Machine-learning estimates, not calculations

P4/mmm NbRu(101) on I4/mmm NbPd3(101)
functional: surrogate r²SCAN+rVV10
work of interfacial separation: 5 J/m^2